Surrogate-model predictions for possibly hypothetical materials (not first-principles results):

S2Sc2Se (R3m) by ML-r2SCAN meta-GGA → effective mass of electrons 0.84 m0